* CuO3V [No. 148], Cu-site Mn (Mn(Cu)): ML-r²SCAN with HSE06 band edges (remark: further charges may be stable) trap level Et − Ev (+/0) 1.34 eV
* HfO8SrV2 [No. 164]: ML-r²SCAN clamped-ion dielectric permittivity ε(∞) 3.61